Every entry in this file is a machine-learned estimate of what the listed functional would return, not a calculated or measured result. Some random noise has been added.

With exchange and correlation described by surrogate r2SCAN, the interface segregation energy for an interstitial Mo atom at the plane of contact between ScGe and Si(110) (remark: an idealized interface) is -1.82 eV.
For a system consisting of one Sb atom in place of a host Ge atom in the first coordination shell of Cr on the Ge sublattice in Ge, the surrogate HSE06 neutral complex binding energy is about 1.3 eV.
Surrogate r2SCAN puts the relaxed work of separation (impurity left on the energetically preferred surface) for an overlayer of CuPd(110) on PdCoO2(01-12) (delafossite structure) with P at an areal density of 5.8 nm^-2 at the buried interface (remark: not checked against measurements) at about 1.13 J/m2.
Checked the surrogate r2SCAN best-site segregation energy (interface minus semiconductor interior) for an interface between amorphous Hf0.6Mg0.4O1.6 and Si(001) containing interstitial B (remark: an idealized interface; a learned potential made the glass) and got -1.78 eV.
Here the total association energy (energy released when the vacancy and all dopants come together, all species neutral) for a vacancy with two P and one Zn on neighbouring lattice sites in Ge (Fd-3m) is given by surrogate HSE06 as 3.74 eV.
The entry for a substitutional As atom at the interface of Si(001) with an overlayer of amorphous La2O3 (remark: an idealized interface; a learned potential made the glass) records the surrogate r2SCAN segregation energy as about -0.49 eV.
[surrogate HSE06] The neutral-pair binding energy for F occupying one O site and interstitial Au side by side in HfZrO4 is 2.0 eV.
With the surrogate HSE06 functional, the neutral complex binding energy for a pair of adjacent defects in hexagonal La2O3 comprising a single N interstitial and the Co_i defect works out to about 4.6 eV.
The surrogate HSE06 value of the pair dissociation energy (energy needed to split the neutral pair into isolated neutral defects) for Si with an interstitial N atom sitting right next to Cu at a site normally held by Si is 1.3 eV.
Density functional theory with surrogate HSE06 puts the pair binding energy (neutral charge states, negative if unbound) for the nearest-neighbour configuration of the Fe-on-Y substitution and the Cu interstitial in Y2O3 (Ia-3) at 1.84 eV.
[surrogate r2SCAN+rVV10] The work of separation after relaxation for a film of Ru(0001) on TaB(111) (CrB structure) with 11.5 atoms/nm² of Cr at the interface (remark: this method has passed no lab check, and failed one on pairs that react) is 5.66 J/m².
What does surrogate HSE06 give for the interstitial binding energy (relative to the existing neutral cluster and a distant neutral interstitial, positive if bound) of the defect in silicon made by adding the Li interstitial to a vacancy whose nearest neighbours include two Te? 1.1 eV.
For the segregation energy per dopant atom for the RhSi (FeSi type)/Si(110) interface with the Be-on-Si substitution (remark: an idealized interface), the surrogate r2SCAN value is -2.1 eV.
We consider a film of TiN(001) on ZrO2(-111) (baddeleyite structure) with 0.30 ML of Cl at the interface (remark: this method failed a lab check: a work of adhesion's change between two substrates), for which the surrogate r2SCAN+rVV10 interfacial work of separation is 0.5 J/m2.
The short answer is that the surrogate HSE06 neutral-state binding energy for P substituting for O with the Ta interstitial as its nearest neighbour in rutile GeO2 is about 2.7 eV.
As for a substitutional Li atom next to one Ga atom in place of a host Ge atom in germanium, the binding energy (neutral pair relative to its separate neutral parts, positive if bound) with surrogate HSE06 comes out at 0.78 eV.
For the segregation energy of one Na atom in an interstitial position sitting between the Sb (arsenic type) film and the Si(001) surface (remark: an idealized interface), surrogate r2SCAN yields about -2.9 eV.
